monolayer MoSSe (Se side down) on PtTe
functional: ML-r2SCAN+rVV10
work of adhesion W_adh for rigid separation: 0.34 J/m^2

nickel monoaluminide (110) contact to monolayer platinum disulfide
functional: ML-r2SCAN+rVV10
work of adhesion W_adh for rigid separation: 1.35 J/m^2

copper(111) contact to monolayer molybdenum disulfide
functional: ML-r2SCAN+rVV10
work of adhesion W_adh for rigid separation: 1.00 J/m^2

dicalcium nitride contact to monolayer h-BN
functional: ML-r2SCAN+rVV10
work of adhesion W_adh for rigid separation: 0.42 J/m^2

ruthenium(11-20) contact to monolayer h-BN
functional: ML-r2SCAN+rVV10
work of adhesion W_adh for rigid separation: 1.19 J/m^2

titanium diselenide contact to monolayer hafnium disulfide
functional: ML-r2SCAN+rVV10
work of adhesion W_adh for rigid separation: 0.26 J/m^2

iron(100) contact to monolayer WSSe (Se side down)
functional: ML-r2SCAN+rVV10
work of adhesion W_adh for rigid separation: 0.92 J/m^2

cobalt(0001) contact to monolayer zirconium nitride chloride
functional: ML-r2SCAN+rVV10
work of adhesion W_adh for rigid separation: 0.34 J/m^2

monolayer WSSe (Se side down) on Zr(10-10)
functional: ML-r2SCAN+rVV10
work of adhesion W_adh for rigid separation: 1.44 J/m^2

PdBi2 contact to monolayer zirconium trisulfide
functional: ML-r2SCAN+rVV10
work of adhesion W_adh for rigid separation: 0.36 J/m^2

monolayer GaTe on In(101)
functional: ML-r2SCAN+rVV10
work of adhesion W_adh for rigid separation: 0.34 J/m^2

thallium(10-10) contact to monolayer gallium(II) sulfide
functional: ML-r2SCAN+rVV10
work of adhesion W_adh for rigid separation: 0.29 J/m^2

hafnium(10-10) contact to monolayer zirconium nitride chloride
functional: ML-r2SCAN+rVV10
work of adhesion W_adh for rigid separation: 1.16 J/m^2

Td-MoTe2 contact to monolayer molybdenum diselenide
functional: ML-r2SCAN+rVV10
work of adhesion W_adh for rigid separation: 0.27 J/m^2

antimony(0001) contact to monolayer WSi2N4
functional: ML-r2SCAN+rVV10
work of adhesion W_adh for rigid separation: 0.25 J/m^2

silver(110) contact to monolayer molybdenum diselenide
functional: ML-r2SCAN+rVV10
work of adhesion W_adh for rigid separation: 0.77 J/m^2

nickel monoaluminide (110) contact to monolayer tin selenide
functional: ML-r2SCAN+rVV10
work of adhesion W_adh for rigid separation: 1.24 J/m^2

cobalt disilicide (111) contact to monolayer germanium selenide
functional: ML-r2SCAN+rVV10
work of adhesion W_adh for rigid separation: 1.22 J/m^2

nickel(100) contact to monolayer phosphorene
functional: ML-r2SCAN+rVV10
work of adhesion W_adh for rigid separation: 4.22 J/m^2

palladium(100) contact to monolayer antimony telluride
functional: ML-r2SCAN+rVV10
work of adhesion W_adh for rigid separation: 2.36 J/m^2

purple plague (111) contact to monolayer zirconium triselenide
functional: ML-r2SCAN+rVV10
work of adhesion W_adh for rigid separation: 1.47 J/m^2

zinc(10-10) contact to monolayer tin monosulfide
functional: ML-r2SCAN+rVV10
work of adhesion W_adh for rigid separation: 0.52 J/m^2

titanium nitride (110) contact to monolayer tungsten diselenide
functional: ML-r2SCAN+rVV10
work of adhesion W_adh for rigid separation: 1.03 J/m^2

tungsten disilicide (110) contact to monolayer bismuth selenide
functional: ML-r2SCAN+rVV10
work of adhesion W_adh for rigid separation: 1.46 J/m^2